Estimated by a model fitted to DFT

## monoclinic HfO2, Ti_Hf substitutional defect next to the Cu_i defect
ML-predicted HSE06 results
binding energy when E_F lies at the conduction band's bottom: -0.08 eV

## rhombohedral LaAlO3 [R-3c], Ga on O's site next to Zn on La's site
ML-estimated HSE06 results
binding energy of the pair in charge state -3: 0.98 eV

## corundum (Al2O3), S on O's site next to W on Al's site
estimated HSE06 results
binding energy (positive if they attract) (S_O(0) + W_Al(0) → S_O–W_Al(0)): 0.68 eV

## Si2N2O [Cmc21], interstitial I atom in charge state -1, orthorhombic
surrogate HSE06 results
hopping barrier for long-range diffusion: 0.77 eV

## 4H-SiC, one Mg atom in place of a host Si atom with the Si_C substitutional defect as its nearest neighbour
ML-estimated HSE06 results
pair binding energy (Mg_Si(+1) + Si_C(+1) → Mg_Si–Si_C(+2)): 2.65 eV

## hexagonal GaN, Be occupying one Ga site adjacent to the Na_Ga substitutional defect
ML-HSE06 results
binding energy (positive if they attract) (Be_Ga(-1) + Na_Ga(0) → Be_Ga–Na_Ga(-1)): 0.69 eV

## 2H-MoS2 [P63/mmc], Ta substituting for Mo immediately neighbouring W at a site normally held by Mo
surrogate HSE06 results
energy released by the reaction Ta_Mo(-1) + W_Mo(0) → Ta_Mo–W_Mo(-1): -0.13 eV

## crystalline InGaZnO4, with Ga and Zn ordered in rows, one F atom in an interstitial position adjacent to Ti substituting for Zn
ML-predicted HSE06 results
pair binding energy at total charge +1: 0.95 eV

## zinc-blende InP, Si_In-Zr_In complex
ML-estimated HSE06 results
binding energy when E_F lies at the conduction band's bottom: -0.28 eV

## BN [F-43m], arsenic replacing a nitrogen atom paired with scandium at a boron site
estimated HSE06 results
reaction energy gain for As_N(0) + Sc_B(0) → As_N–Sc_B(0): -0.63 eV

## HfZrO4 [Pc], Ta atom occupying a Hf site next to W in place of one Zr atom, an ordered alloy
surrogate HSE06 results
complex binding energy with E_F at mid-gap: 0.03 eV

## monoclinic ZrO2, In on Zr's site next to interstitial Cr
ML-HSE06 results
binding energy (positive if they attract) (In_Zr(-1) + Cr_i(+1) → In_Zr–Cr_i(0)): 0.51 eV

## cubic GaAs, complex of O at a site normally held by As and a single Cr interstitial at nearest-neighbour separation
ML-estimated HSE06 results
remark: shallow levels aren't counted
CBM-referenced depth of ε(+2/+1): 1.13 eV

## rutile SnO2, Be interstitial beside substitutional S on the O sublattice
ML-predicted HSE06 results
E_B (neutral): 0.13 eV

## silicon, interstitial Cu atom directly beside one C atom in an interstitial position
estimated HSE06 results
binding energy (positive if they attract) (between neutral defects): 1.4 eV

## beta-Ga2O3, one C atom in an interstitial position and substitutional N on the O site on neighbouring sites
ML-predicted HSE06 results
remark: shallow levels aren't counted
ε(+1/0) measured down from the conduction band edge: 0.72 eV

## SiGe, ordered as zinc blende (the real alloy is random), nearest-neighbour pair of the K_i defect and one S atom in place of a host Si atom
ML-predicted HSE06 results
binding energy at E_F = the valence band's top: -0.57 eV

## alpha-quartz GeO2, complex of substitutional La on the Ge sublattice and Mo replacing a Ge atom
estimated HSE06 results
E_B (neutral): 2.46 eV

## bixbyite In2O3 [Ia-3], Ba on In's site next to F on O's site
ML-estimated HSE06 results
binding energy (positive if they attract) (between neutral defects): 2.67 eV

## α-quartz SiO2, one Re atom in place of a host Si atom paired with one H atom in an interstitial position at nearest-neighbour distance
estimated HSE06 results
remark: shallow levels aren't counted
(+2/+1) level measured from the valence band maximum: 2.7 eV

## beta-Si3N4 [P63/m], As_Si-Ti_Si pair
ML-estimated HSE06 results
binding energy in the neutral charge state: 1.27 eV